Crystal, Method, Valence-band offset (film minus the substrate) [eV]
zinc monoarsenide (001) [Pbca]/zinc diarsenide (100) [P21/c] heterojunction, ML-r²SCAN+rVV10 with HSE06 band edges, -0.05
strontium carbonate (100) [Pnma]/Ag2ZnSiS4(010) [Pc] heterojunction, ML-r²SCAN+rVV10 with HSE06 band edges, -1.60
silicon carbide (110) [F-43m]/tungsten diselenide (0001) [P63/mmc] heterojunction, ML-r²SCAN+rVV10 with HSE06 band edges, -1.26
"carbon(111) [Fd-3m]/tin dioxide (110) [P42/mnm] heterojunction, lattice match 2", ML-r²SCAN+rVV10 with HSE06 band edges, 1.34
lithium antimonide (100) [Fm-3m]/copper indium telluride (110) [I-42d] heterojunction, ML-r²SCAN+rVV10 with HSE06 band edges, 0.55
zinc orthostannate (010) [Imma] [spinel (110)]/bismuth stannate (110) [Fd-3m] heterojunction, ML-r²SCAN+rVV10 with HSE06 band edges, 0.11
P-4m2 AlInP2(112) [zincblende (110)] on P-3m1 MgBr2(0001), ML-r²SCAN+rVV10 with HSE06 band edges, 2.18
P-3m1 ZrS2(0001) on Fm-3m NaH(100), ML-r²SCAN+rVV10 with HSE06 band edges, -0.86